Ag2CdCl4 [Cmmm] was studied in ML-HSE06, where its formation enthalpy equals -0.93 eV per atom.
Within ML-r2SCAN, Ag₄AuMn₅ [No. 123] is found to have a formation enthalpy of -0.06 eV per atom.
N₄O₂S₄ [No. 14] was studied in ML-r2SCAN+rVV10, where its formation enthalpy equals 0.10 eV per atom.
Within ML-r2SCAN, Sn₅Ta₄Y [No. 166] is found to have a formation enthalpy of -0.15 eV per atom.